Surrogate-model predictions (not first-principles results):

compound & functional & remark & Schottky barrier height for electrons [eV] \\
\hline
c-BN(110)/Rh2Sb interface & ML-r²SCAN with HSE06 band edges & this method failed a lab check & 2.97 \\
Si(110)/ScSb interface, with W segregated at the interface & ML-r²SCAN with HSE06 band edges & this method failed a lab check & 0.48 \\
O-terminated diamond(100)/Zr5Te4 interface & ML-r²SCAN with HSE06 band edges & this method failed a lab check & 2.77 \\
Si(111)/V2Ga5 interface, with As segregated at the interface & ML-r²SCAN with HSE06 band edges & this method failed a lab check & 0.47 \\
β-Ga2O3(010)/W2B interface & ML-r²SCAN with HSE06 band edges & this method failed a lab check & 0.43 \\
AlN(0001)/YCu5 interface & ML-r²SCAN with HSE06 band edges & this method failed a lab check & 2.77 \\
diamond(100)/NbPt2 interface & ML-r²SCAN with HSE06 band edges & this method failed a lab check & 4.23 \\
AlN(000-1)/MoN interface & ML-r²SCAN with HSE06 band edges & this method failed a lab check & 2.93 \\
InGaAs2(001)/Mo2N interface & ML-r²SCAN with HSE06 band edges & this method failed a lab check & -0.10 \\
Ga2AsSb(001)/Mo5Si3 interface & ML-r²SCAN with HSE06 band edges & this method failed a lab check & 0.16 \\
H-terminated diamond(110)/NiP3 interface & ML-r²SCAN with HSE06 band edges & this method failed a lab check & 4.91 \\
Si(111)/Ni2Ga3 interface & ML-r²SCAN with HSE06 band edges & this method failed a lab check & 0.55 \\